# ML estimates for real and hypothetical materials

| Crystal | Symmetry | System | Method | Remark | Result |
|---|---|---|---|---|---|
| Ta12Re4CuS4 | P-42m | - | ML-r2SCAN meta-GGA | - | estimated bandgap 0.00 eV |
| sodium hexachloroniobate (NaNbCl6) | P2_1/c | (0 1 0)-oriented surface | ML-r²SCAN+rVV10 | - | ionization potential (IP) 7.96 eV |
| Os(10-10)/1L-GaTe contact | - | - | ML-r²SCAN+rVV10 with HSE06 band edges | this method failed a lab check | Schottky barrier Φn 0.85 eV |
| amorphous In39La33Sn28 oxide | - | - | ML-r²SCAN+rVV10 | a learned potential made the glass | density 6.53 g/cm³ |